compound & space group & case & functional & result \\
\hline
strontium lanthanum germanide SrLaGe & Pnma, #62 & - & ML-HSE06 & estimated bandgap 0.00 eV \\
Al$_{13}$As$_{7}$P$_{7}$Sb(21-31) & R3, #146 & - & ML-r2SCAN & E$_{surf}$ 0.89 J/m^2 \\
Sc2ZrTaFe4 & I4mm & (001) surface & ML-r2SCAN & work function 3.12 eV \\
C9H10NO9Sm & P-1 & - & ML-HSE06 & electronic dielectric constant 2.75 \\